# ML estimates for materials that may not exist (not calculations)

When a-B4C7Ga85N4 (2.233 g/cc) is calculated with ML-r2SCAN meta-GGA (remark: a learned potential made the glass), the static dielectric constant is 19.9. We ran ML-r2SCAN meta-GGA on amorphous Pb61Cu39 oxide (remark: a learned potential made the glass) and found that its static dielectric constant is 18.0. When a-Hf0.38Y0.23Zr0.23Al0.16O1.805 is calculated with ML-r2SCAN meta-GGA (remark: a learned potential made the glass), the static dielectric constant is 18.9. When a-GaZrAlOxNy (Ga:Zr:Al = 55:41:4, O:N = 94:6) is calculated with ML-r2SCAN meta-GGA (remark: a learned potential made the glass), the static dielectric constant is 16.5. We ran ML-r2SCAN meta-GGA on a-Ge29Se14Te57 (remark: a learned potential made the glass) and found that its static dielectric constant is 22.0. We ran ML-r2SCAN meta-GGA on a-Zn0.49Sn0.4Si0.11O1.51 (remark: a learned potential made the glass) and found that its static dielectric constant is 13.2. We ran ML-r2SCAN meta-GGA on a-P0.33La0.24Ga0.24In0.19O1.83 (remark: a learned potential made the glass) and found that its static dielectric constant is 12.1. We ran ML-r2SCAN meta-GGA on amorphous Y89Mg7Si4 oxide (remark: a learned potential made the glass) and found that its static dielectric constant is 17.6. When a-SiBMgOxNy (Si:B:Mg = 57:33:10, O:N = 53:47) is calculated with ML-r2SCAN meta-GGA (remark: a learned potential made the glass), the static dielectric constant is 5.98. When amorphous Zn68Ga17Ge15 oxide is calculated with ML-r2SCAN meta-GGA (remark: a learned potential made the glass), the static dielectric constant is 11.7. When a-Sn0.48La0.31Ga0.21O1.74 is calculated with ML-r2SCAN meta-GGA (remark: a learned potential made the glass), the static dielectric constant is 16.7. We ran ML-r2SCAN meta-GGA on amorphous Pb87B7P6 oxide (remark: a learned potential made the glass) and found that its static dielectric constant is 18.8.